Estimates, from a fitted model

Each compound, then its ML-estimated bulk modulus [GPa]
SrNdMgNbO6: 146
cubic Ba<sub>3</sub>Fe<sub>2</sub>Si<sub>3</sub>O<sub>12</sub> (space group #230): 109
K2Te0.99Sn0.01Br6: 15.6
Ta<sub>0.8</sub>W<sub>0.2</sub>B: 316
TmH<sub>3</sub>: 91
monoclinic ZrAl<sub>2</sub>O<sub>5</sub> (space group #14): 184
SnNiNbFe: 163
cubic NiRb<sub>2</sub>C<sub>4</sub>O<sub>4</sub> (space group #227): 33.9